Estimates for ideal, clean interfaces

Calculations on Cmce Ga(100) on F-43m ZnTe(111)B with ML-estimated r²SCAN+rVV10 (remark: this method failed a lab check: work of separation) yield a W_sep of 0.7 J/m^2.

Calculations on Re(0001) on Ti-ended CaTiO3(010) (orthorhombic perovskite structure) with ML-estimated r²SCAN+rVV10 (remark: this method failed a lab check: a work of adhesion's change between two substrates) yield a W_sep of 1.7 J/m^2.